Estimates for ideal, clean interfaces

Within surrogate r2SCAN+rVV10, the interface between TiAl(101) and HfSi₂(101) (remark: this method has passed no lab check, and failed one on pairs that react) is found to have a work of separation of 3.08 J/m^2. the interface between Fe(110) and Ta₂Si(112) was studied in surrogate r2SCAN+rVV10 (remark: this method has passed no lab check, and failed one on pairs that react), where its work of separation equals 4.38 J/m^2. Within surrogate r2SCAN+rVV10, the interface between Ni(111) and corundum-type In₂O₃(0001) (remark: this method failed a lab check: a work of adhesion's change between two substrates) is found to have a work of separation of 1.58 J/m^2. the interface between Al(001) and α-silicon nitride-type Si₃N₄(101̄0) was studied in surrogate r2SCAN+rVV10 (remark: this method failed its lab check), where its work of separation equals 2.71 J/m^2. Within surrogate r2SCAN+rVV10, tetragonal Mn₂Au(110) with a tetragonal YB₄(100) overlayer is found to have a work of separation of 2.14 J/m^2. Within surrogate r2SCAN+rVV10, I4/mmm Ba2ZrS4(001) on Fm-3m Cs2SnCl6(100) is found to have a work of separation of 0.22 J/m^2. Within surrogate r2SCAN+rVV10, cubic LuNiSb(110) with a cubic ScAuSn(100) overlayer is found to have a work of separation of 1.87 J/m^2. Within surrogate r2SCAN+rVV10, tetragonal LaCuOS(102) with a cubic Na₂Se(111) overlayer is found to have a work of separation of 0.44 J/m^2. orthorhombic Na₂S₅(110) with a cubic BaSnO₃(110) overlayer was studied in surrogate r2SCAN+rVV10, where its work of separation equals 0.81 J/m^2. rhombohedral LaAlO₃(0001) with a cubic PbTiO₃(100) overlayer was studied in surrogate r2SCAN+rVV10, where its work of separation equals 1.22 J/m^2. cubic SrF₂(111) with a CsCl-type YbPd(111) overlayer was studied in surrogate r2SCAN+rVV10 (remark: this method failed a lab check: work of separation), where its work of separation equals 0.83 J/m^2. Within surrogate r2SCAN+rVV10, cubic BaF₂(111) with a hexagonal Si₃N₄(101̄0) overlayer is found to have a work of separation of 1.39 J/m^2. Within surrogate r2SCAN+rVV10, Fm-3m SrSe(100) on Fm-3m K2S(111) is found to have a work of separation of 0.34 J/m^2. InSe(0001) [P6̄m2] with a rock-salt PaAs(100) overlayer was studied in surrogate r2SCAN+rVV10 (remark: this method failed a lab check: work of separation), where its work of separation equals 0.62 J/m^2. cubic YB₁₂(110) with a hexagonal Re(0001) overlayer was studied in surrogate r2SCAN+rVV10, where its work of separation equals 5.15 J/m^2. Within surrogate r2SCAN+rVV10, the interface between Ag(111) and NiSi₂(110) (remark: this method has passed no lab check, and failed one on pairs that react) is found to have a work of separation of 2.07 J/m^2. Within surrogate r2SCAN+rVV10, tetragonal NbP(001) with a TaN(101̄0) [P6̄m2] overlayer is found to have a work of separation of 3.73 J/m^2. I-42d AgGaTe2(101) on Cmc21 BaZnF4(110) was studied in surrogate r2SCAN+rVV10, where its work of separation equals 0.46 J/m^2. Within surrogate r2SCAN+rVV10, trigonal PtS₂(0001) with an orthorhombic GeSe(100) overlayer is found to have a work of separation of 0.33 J/m^2. C15 NdPt₂(100) with a tetragonal TiAl(001) overlayer was studied in surrogate r2SCAN+rVV10, where its work of separation equals 4.38 J/m^2. the interface between Ni(111) and Zr-terminated SrZrO₃(101) was studied in surrogate r2SCAN+rVV10 (remark: this method failed a lab check: a work of adhesion's change between two substrates), where its work of separation equals 1.6 J/m^2. Within surrogate r2SCAN+rVV10, C15 YRh₂(111) with an α-MoGe₂(100) overlayer is found to have a work of separation of 3.32 J/m^2. Within surrogate r2SCAN+rVV10, P63/mcm Zr5Al3C(0001) on P-3m1 SrZn2As2(0001) (remark: this method failed a lab check: work of separation) is found to have a work of separation of 2.11 J/m^2. the interface between Ce(001) and W₂C(101) was studied in surrogate r2SCAN+rVV10 (remark: this method has passed no lab check, and failed one on pairs that react), where its work of separation equals 4.05 J/m^2.